Approximate values from a learned model (not first-principles results):

Calculations on the orthorhombic PdSi(111)/rock-salt MgO(100) interface, lattice match 2 with ML-r2SCAN+rVV10 with HSE06 band edges (remark: this method failed a lab check) yield an n-type Schottky barrier of 3.29 eV. With ML-r2SCAN+rVV10 with HSE06 band edges, we obtain for the orthorhombic Ru$_4$Si$_3$(001)/perovskite LaLuO$_3$(100) interface (remark: this method failed a lab check) an n-type Schottky barrier of 2.93 eV. Calculations on the hexagonal Ru(0001)/trigonal MgBr$_2$(0001) interface with ML-r2SCAN+rVV10 with HSE06 band edges (remark: this method failed a lab check) yield an n-type Schottky barrier of 1.35 eV. With ML-r2SCAN+rVV10 with HSE06 band edges, we obtain for the α-Ta(110)/cubic La$_2$O$_3$(110) interface (remark: this method failed a lab check) an n-type Schottky barrier of 0.84 eV. Calculations on the cubic ScAl$_3$(110)/monoclinic In$_2$Ge$_2$O$_7$(110) interface with ML-r2SCAN+rVV10 with HSE06 band edges (remark: this method failed a lab check) yield an n-type Schottky barrier of -0.15 eV. With ML-r2SCAN+rVV10 with HSE06 band edges, we obtain for the hexagonal LiPd(10$\bar{1}$0)/cubic CdS(110) interface (remark: this method failed a lab check) an n-type Schottky barrier of 0.12 eV. Calculations on I4/m Ti4O5(100) on P4/nmm ThOSe(001), fit 2 with ML-r2SCAN+rVV10 with HSE06 band edges (remark: this method failed a lab check) yield an n-type Schottky barrier of -0.40 eV. Calculations on the monoclinic MoO$_2$(100)/monoclinic Ga$_2$Se$_3$(010) interface with ML-r2SCAN+rVV10 with HSE06 band edges (remark: this method failed a lab check) yield an n-type Schottky barrier of 1.09 eV. Calculations on the cubic MgAu(110)/rhombohedral ScAlCO(10$\bar{1}$1) interface with ML-r2SCAN+rVV10 with HSE06 band edges (remark: this method failed a lab check) yield an n-type Schottky barrier of 0.67 eV. With ML-r2SCAN+rVV10 with HSE06 band edges, we obtain for the rhombohedral B$_{13}$C$_2$(0001)/cubic BAs(111)B interface (remark: this method failed a lab check) an n-type Schottky barrier of 1.46 eV. With ML-r2SCAN+rVV10 with HSE06 band edges, we obtain for the orthorhombic Y$_3$Ge$_4$(001)/orthorhombic V$_2$MoO$_8$(010) interface (remark: this method failed a lab check) an n-type Schottky barrier of -0.20 eV. Calculations on the cubic Co$_2$MnSi(111)/tetragonal HgCdTe$_2$(100) [zincblende (110)] interface with ML-r2SCAN+rVV10 with HSE06 band edges (remark: this method failed a lab check) yield an n-type Schottky barrier of -0.41 eV. With ML-r2SCAN+rVV10 with HSE06 band edges, we obtain for R-3m Bi(01-12) on R3c LiTaO3(11-20) (remark: this method failed a lab check) an n-type Schottky barrier of 1.10 eV. With ML-r2SCAN+rVV10 with HSE06 band edges, we obtain for the bcc Na(110)/rhombohedral NaScO$_2$(0001) interface (remark: this method failed a lab check) an n-type Schottky barrier of 2.26 eV. With ML-r2SCAN+rVV10 with HSE06 band edges, we obtain for the cubic Fe(110)/cubic SrN$_2$O$_6$(110) interface, lattice match 2 (remark: this method failed a lab check) an n-type Schottky barrier of 1.17 eV. With ML-r2SCAN+rVV10 with HSE06 band edges, we obtain for the cubic AuZn(100)/SnSe(010) [Cmcm] interface (remark: this method failed a lab check) an n-type Schottky barrier of 0.08 eV. With ML-r2SCAN+rVV10 with HSE06 band edges, we obtain for P-3m1 PdTe2(0001) on P212121 BeO2H2(101) (remark: this method failed a lab check) an n-type Schottky barrier of 3.67 eV. With ML-r2SCAN+rVV10 with HSE06 band edges, we obtain for the tetragonal TiAlN$_2$(001) [rock salt (100)]/chalcopyrite MgGeP$_2$(110) interface (remark: this method failed a lab check) an n-type Schottky barrier of 0.97 eV. Calculations on the C15 MgCu$_2$(111)/cubic BP(110) interface with ML-r2SCAN+rVV10 with HSE06 band edges (remark: this method failed a lab check) yield an n-type Schottky barrier of 1.30 eV. Calculations on the hexagonal Hf$_5$Si$_3$(10$\bar{1}$0)/orthorhombic Bi$_2$O$_2$S(110) interface with ML-r2SCAN+rVV10 with HSE06 band edges (remark: this method failed a lab check) yield an n-type Schottky barrier of -0.46 eV. Calculations on the cubic TiIr$_3$(100)/monoclinic HfS$_3$(001) interface with ML-r2SCAN+rVV10 with HSE06 band edges (remark: this method failed a lab check) yield an n-type Schottky barrier of 0.14 eV. With ML-r2SCAN+rVV10 with HSE06 band edges, we obtain for the hexagonal C(0001)/triclinic In$_4$Sn$_3$O$_{12}$(001) interface (remark: this method failed a lab check) an n-type Schottky barrier of -0.20 eV. With ML-r2SCAN+rVV10 with HSE06 band edges, we obtain for the cubic NiAl(110)/orthorhombic YF$_3$(010) interface (remark: this method failed a lab check) an n-type Schottky barrier of 3.49 eV. With ML-r2SCAN+rVV10 with HSE06 band edges, we obtain for the hexagonal Ti$_2$InN(0001)/perovskite NdGaO$_3$(100) interface (remark: this method failed a lab check; 4f levels left out) an n-type Schottky barrier of 1.40 eV.